To the reader: each result here is what a machine-learned model estimates the named functional would give, not a calculation or measurement. Some random noise has been added.

For a system consisting of a complex of a Re-on-Sn substitution and an O monovacancy in rutile SnO2, the estimated HSE06 hybrid DFT complex binding energy for neutral pair from neutral constituents (energy cost of separating the pair) is 0.6 eV.
Density functional theory with estimated HSE06 hybrid DFT puts the Eb for neutral defects (energy released on pairing) for the Nb_i-C_O complex in cubic In2O3 at 4.0 eV.
The estimated HSE06 hybrid DFT result for the binding energy (energy released on pairing) for neutral pair from neutral constituents of oxygen on the selenium site complexed with sulfur on the selenium site in 2H-tungsten diselenide is -0.15 eV.
We consider Si incorporated on the Ge sublattice next to Sb incorporated on the O sublattice in rutile germanium(IV) oxide (P42/mnm, no. 136), for which the estimated HSE06 hybrid DFT Eb for neutral pair from neutral constituents (energy cost of separating the pair) is about -0.52 eV.
The estimated HSE06 hybrid DFT number for the binding energy of the complex (neutral defects, > 0 is attractive) of the Li-vacancy pair (Liᵢ–V_O) in baddeleyite (ZrO₂) is 0.6 eV.
Based on estimated HSE06 hybrid DFT, the pair binding energy (neutral defects, positive means attraction) for vanadium in an interstitial position next to Ni in an interstitial position in zincblende GaSb is estimated at 1.1 eV.
Estimated HSE06 hybrid DFT | a F–Sc defect pair (F<sub>i</sub>–Sc<sub>i</sub>) in BN (No. 216) | binding energy (positive if they attract) (between neutral defects) | about 6.0 eV
The estimated HSE06 hybrid DFT functional places the association energy (energy cost of separating the pair) for neutral pair from neutral constituents for the Na-Mg pair (NaC–MgC) in diamond (carbon) at about 4.30 eV.
System: Si on As's site next to W on Al's site in zinc-blende AlAs (F-43m); functional: estimated HSE06 hybrid DFT; E_b (neutral defects, positive if bound): 0.6 eV.
In the case of the (Br_N + Alᵢ) complex in zinc-blende boron nitride, the binding energy (positive if they attract) (between neutral defects) from estimated HSE06 hybrid DFT is -0.3 eV.
The estimated HSE06 hybrid DFT functional places the E_bind (neutral pair from neutral constituents, energy cost of separating the pair) for the Cu_i-Br_C complex in zincblende carborundum at -0.1 eV.
Going by estimated HSE06 hybrid DFT, the association energy (positive means attraction) for neutral pair from neutral constituents for C on Zr's site next to interstitial Cl in monoclinic ZrO2 (P21/c) should be 0.39 eV.
In the case of a Ca-for-Cd substitution adjacent to a Ni-for-Cd substitution in zinc-blende CdTe, the binding energy (neutral pair from neutral constituents, positive = bound) from estimated HSE06 hybrid DFT is about 0.6 eV.
For the complex formed by gold at the lanthanum position and a molybdenum interstitial defect in A-lanthanum(III) oxide, the binding energy (positive if they attract) (between neutral defects) at the estimated HSE06 hybrid DFT level of theory is 5.3 eV.
For the pairing energy (neutral defects, > 0 is attractive) for the ($\mathrm{Li_{Sn}}$ + $\mathrm{Ga_{Sn}}$) complex in rutile SnO$_{2}$, the estimated HSE06 hybrid DFT value is -0.37 eV.
If estimated HSE06 hybrid DFT is used for a complex of an As-site vacancy and a N interstitial (V$_\text{As}$–N$_\text{i}$) in gallium arsenide (GaAs), the resulting association energy (energy cost of separating the pair) for neutral defects is 4.38 eV.
Within the estimated HSE06 hybrid DFT approximation, the binding energy (positive if they attract) (between neutral defects) for a chromium–selenium defect pair (Crᵢ–Se_N) in wurtzite AlN (P6₃mc, No. 186) takes the value about 0.0 eV.
Next is Ba on Al's site next to Bi on Al's site in α-Al2O3 (R-3c), where estimated HSE06 hybrid DFT puts the complex binding energy (energy released on pairing) for neutral pair from neutral constituents at 5.3 eV.
